Estimated by a model fitted to DFT

| compound | method | remark | result |
|---|---|---|---|
| yttrium monosilicide (001) on a Ta$_{4}$N$_{5}$ (100) substrate | surrogate r2SCAN+rVV10 | - | work of separation (WoS) 2.16 J m⁻² |
| Cu$_{3}$Au (111)/tantalum monoboride (111) (CrB structure) stack | surrogate r2SCAN+rVV10 | this method has passed no lab check, and failed one on pairs that react | interfacial cleavage energy 3.42 J m⁻² |
| BaNbO$_{3}$ (110) on a PtAl (110) substrate | surrogate r2SCAN+rVV10 | - | work of separation (WoS) 1.64 J m⁻² |
| Ca$_{3}$AsN (100) on a ZrGeTe$_{4}$ (010) substrate | surrogate r2SCAN+rVV10 | - | work of separation (WoS) 0.7 J m⁻² |
| orthorhombic strontium zirconate (001) on a lanthanum oxyfluoride (100) substrate | surrogate r2SCAN+rVV10 | - | work of separation (WoS) 1.43 J m⁻² |
| tungsten diboride (10$\bar{1}$2) on a tungsten carbide (10$\bar{1}$0) substrate | surrogate r2SCAN+rVV10 | - | work of separation (WoS) 4.07 J m⁻² |
| cadmium chloride (0001) on a tin dioxide (101) substrate | surrogate r2SCAN+rVV10 | - | work of separation (WoS) 0.26 J m⁻² |
| C2/c Ta2O5(110) on P4/nmm SrTiN2(001) | surrogate r2SCAN+rVV10 | - | work of separation (WoS) 1.56 J m⁻² |